| crystal | space group | method | result |
|---|---|---|---|
| RhRu2 | Cmcm | ML-r²SCAN, quasi-harmonic to first order | r²SCAN orientation-averaged coefficient of linear thermal expansion at room temperature 7.1 ppm/K |
| ZnCaTeS | R3m | ML-r²SCAN+rVV10 | mean linear CTE at room temperature 7.3 ppm/K |
| AlMg4Hf3 | P4/mmm | ML-r²SCAN, quasi-harmonic to first order | r²SCAN orientation-averaged coefficient of linear thermal expansion at room temperature 11.9 ppm/K |
| Hf2AlC | P-3m1 | ML-r²SCAN, quasi-harmonic to first order | r²SCAN orientation-averaged coefficient of linear thermal expansion at room temperature 7.1 ppm/K |
| CaRh2 | I4/mmm | ML-r2SCAN | mean linear CTE at room temperature 11.9 ppm/K |
| W6AlO12 | R3 | ML-r²SCAN, quasi-harmonic to first order | r²SCAN orientation-averaged coefficient of linear thermal expansion at room temperature 3.1 ppm/K |
| VSi | Cmcm | ML-r2SCAN | mean linear CTE at room temperature 8.5 ppm/K |
| InAsO4 | P3_121 | ML-r2SCAN | mean linear CTE at room temperature 8.7 ppm/K |